Crystal, Space group, System, Functional, Remark, Result
triclinic LaZn3Cu7Si3Se6S8, "P-1, triclinic", -, ML-r²SCAN+rVV10, -, estimated energy band gap 1.50 eV
"FeZn13/Si (111) stack, with segregated La", -, -, ML-r²SCAN with HSE06 band edges, this method failed a lab check, n-type SBH 0.39 eV
tetragonal LaHf4Ga2 (001) surface, "P42/mnm, tetragonal", -, ML-DFT (r2SCAN), -, Ead of S using r²SCAN -3.75 eV
amorphous Hf83Si11Ir6 oxide, -, -, ML-r²SCAN+rVV10, a learned potential made the glass, formation energy per atom -3.52 eV per atom
SrAl4Zn5, P4/mmm, -, ML-DFT (r2SCAN), -, ωp 5.88 eV
Ba2TiO4, I4/mmm, "K on Ba's site, in the growth that favours it most", ML-r²SCAN with HSE06 band edges, further charges may be stable, midgap formation energy 0.09 eV
tetragonal Pd3In2, "P41212, tetragonal", -, ML-DFT (r2SCAN), -, electrical resistivity at 300 K 13.8 uOhm cm
Mg2Sn2AsP3, C2, -, ML-HSEsol, without LO-TO splitting, top zone-centre optical mode 363 cm^-1
BaZrS3, Pnma, "Ti on Zr's site, in the growth that favours it most", ML-r²SCAN+rVV10 with HSE06 band edges, further charges may be stable, midgap formation energy 0.49 eV
La3AgGeS7, P63, N on S's site, ML-hybrid DFT (HSE06), further charges may be stable, (0/1-) acceptor level above the valence band 0.63 eV
ScTi2N3, P-3m1, -, "ML-r²SCAN, quasi-harmonic to first order", -, mean linear thermal expansion coefficient at 300 K from r2SCAN 7.3 ×10⁻⁶ K⁻¹
triclinic Tl4CdSiSn2S8, "P-1, triclinic", -, ML-r²SCAN+rVV10, -, "isotopically pure average lattice thermal conductivity at 300 K (r2SCAN, BTE) 0.35 W/mK"